compound; space group; system; theory; remark; result
a-Si₀.₆₅Sc₀.₃₅O₁.₈₂₅; -; -; ML-r2SCAN+rVV10; a learned potential made the glass; Young's modulus E 78 GPa
Ca2SiO4; I4/mmm; interstitial H; an ML model of the study of a defect (r2SCAN, against HSE06's band edges); further charges may be stable; ΔHf of the defect at EF = E_VBM + Eg/2 in its most favorable growth limit 2.15 eV